A fitted model's guesses for real and hypothetical materials (not first-principles results)

We ran ML-r2SCAN+rVV10 with HSE06 band edges on the hexagonal C(0001)/MgTiO$_3$(0001) interface, coincidence cell 3 (remark: this method failed a lab check) and found that its n-type barrier height is 3.30 eV.